Surrogate-model predictions for real and hypothetical materials.

ML-r2SCAN meta-GGA gives tetragonal ZnCaF₄ (No. 140) an average sound velocity of 3.2 km s⁻¹.